Machine-learning estimates, not calculations

formula & theory & remark & result \\
\hline
MnO(100) [Fm-3m] with a HgPo(100) [Fm-3m] overlayer & estimated r²SCAN+rVV10 & this method failed a lab check: work of separation & work per unit area to separate the interface into two free surfaces 0.88 J/m^2 \\
HfW$_{2}$(100) [Fd-3m] with a Zr(10-10) [P6$_{3}$/mmc] overlayer & estimated r²SCAN+rVV10 & - & work per unit area to separate the interface into two free surfaces 4.98 J/m^2 \\
La(001)/Ni$_{2}$B(112) stack & estimated r²SCAN+rVV10 & this method has passed no lab check, and failed one on pairs that react & reversible work per unit area to separate the interface into two free surfaces 3.76 J/m^2 \\
Pm-3m HoHg(100) on Pnma NiGe(001) & estimated r²SCAN+rVV10 & - & work per unit area to separate the interface into two free surfaces 3.18 J/m^2 \\